Machine-learning estimates, not calculations

- Ta₅N₆ (101̄0)/Nb₂Se₃ (101̄): ML-estimated r2SCAN+rVV10 work of separation 1.8 J/m²
- Ba (110) deposited on V-terminated cubic perovskite-structured SrVO₃ (001): ML-estimated r2SCAN+rVV10 (remark: this method has passed no lab check, and failed one on pairs that react) work of separation 2.1 J/m²
- NbRu (101)/Nb₅Te₄ (110): ML-estimated r2SCAN+rVV10 work of separation 2.3 J/m²
- Ru₂B₃ (101̄2)/hexagonal Si₃N₄ (112̄0): ML-estimated r2SCAN+rVV10 (remark: this method failed a lab check: work of separation) work of separation 3.7 J/m²
- TaAs (103)/TiSi₂ (010) [Cmcm]: ML-estimated r2SCAN+rVV10 work of separation 2.6 J/m²
- Pnnm CrB4(100) on Im-3m Na(110): ML-estimated r2SCAN+rVV10 work of separation 2 J/m²
- Cd (0001) deposited on rock salt-structured KCl (001): ML-estimated r2SCAN+rVV10 (remark: this method failed a lab check: a work of adhesion's change between two substrates) work of separation 0.3 J/m²
- NiAl (110) deposited on Sr-terminated orthorhombic perovskite-structured SrSnO₃ (010): ML-estimated r2SCAN+rVV10 (remark: this method failed a lab check: a work of adhesion's change between two substrates) work of separation 1.1 J/m²
- Pt (001) deposited on Si-terminated A15-structured V₃Si (111): ML-estimated r2SCAN+rVV10 (remark: this method has passed no lab check, and failed one on pairs that react) work of separation 5.3 J/m²
- BeS (110)/CuBS₂ (101): ML-estimated r2SCAN+rVV10 work of separation 0.6 J/m²
- P-3m1 La2O3(01-11) on R-3m KErS2(0001): ML-estimated r2SCAN+rVV10 work of separation 0.3 J/m²
- NdSF (001)/AlInAs₂ (001) [zincblende (100)]: ML-estimated r2SCAN+rVV10 work of separation 0.5 J/m²
- MoN (112̄0)/MoSe₂ (0001): ML-estimated r2SCAN+rVV10 (remark: this method failed a lab check: work of separation) work of separation 1.2 J/m²
- monoclinic MoO₂ (010)/Sn (100): ML-estimated r2SCAN+rVV10 work of separation 0.6 J/m²
- Ac (111)/Ge (111): ML-estimated r2SCAN+rVV10 (remark: this method failed a lab check: work of separation) work of separation 2.7 J/m²
- NiAs (101̄0)/Cs₂GeF₆ (110): ML-estimated r2SCAN+rVV10 (remark: this method failed a lab check: work of separation) work of separation 0.2 J/m²
- Ca₃WO₆ (001)/Ge (110): ML-estimated r2SCAN+rVV10 work of separation 0.9 J/m²
- V₂C (010)/KI (110): ML-estimated r2SCAN+rVV10 (remark: this method failed a lab check: work of separation) work of separation 0.8 J/m²
- LaMg₂ (100)/NaMgF₃ (010): ML-estimated r2SCAN+rVV10 (remark: this method failed a lab check: work of separation) work of separation 0.6 J/m²
- CoAl (110) deposited on TiSi₂ (001) (C49 type): ML-estimated r2SCAN+rVV10 (remark: this method has passed no lab check, and failed one on pairs that react) work of separation 3.4 J/m²
- Mg₃Sb₂ (0001)/PtS₂ (0001): ML-estimated r2SCAN+rVV10 work of separation 0.6 J/m²
- La₃TaO₇ (001)/KHgF₃ (110): ML-estimated r2SCAN+rVV10 work of separation 1.3 J/m²
- YB₁₂ (110)/NdCd (110): ML-estimated r2SCAN+rVV10 work of separation 3.2 J/m²
- AlP (110)/SrN₂O₆ (110): ML-estimated r2SCAN+rVV10 work of separation 0.6 J/m²
- Cu₂MgSiS₄ (010)/Cu₂ZnSiS₄ (010): ML-estimated r2SCAN+rVV10 work of separation 0.8 J/m²
- R-3m PtCoO2(01-12) on Imma MgB7(010): ML-estimated r2SCAN+rVV10 (remark: this method failed a lab check: work of separation) work of separation 2.5 J/m²
- AgMg (110) deposited on W5Si3-structured W₅Si₃ (101): ML-estimated r2SCAN+rVV10 (remark: this method has passed no lab check, and failed one on pairs that react) work of separation 2.5 J/m²
- Sr (111) deposited on TiSi₂ (010) (C54 type): ML-estimated r2SCAN+rVV10 (remark: this method has passed no lab check, and failed one on pairs that react) work of separation 1.8 J/m²
- Im-3m W(110) on R-3m NaYS2(10-14): ML-estimated r2SCAN+rVV10 (remark: this method failed a lab check: work of separation) work of separation 1.3 J/m²
- In (001)/HfH₂ (112): ML-estimated r2SCAN+rVV10 work of separation 1.7 J/m²
- Ru (101̄0)/MgWO₄ (110): ML-estimated r2SCAN+rVV10 (remark: this method failed a lab check: work of separation) work of separation 1.5 J/m²
- Na (100)/ThRh₃ (111): ML-estimated r2SCAN+rVV10 work of separation 1.3 J/m²